Machine-learning estimates, not calculations

CuAu$_3$(111)/SrTl(111) stack / ML-predicted r2SCAN+rVV10 / work of interfacial separation: 1.96 J/m^2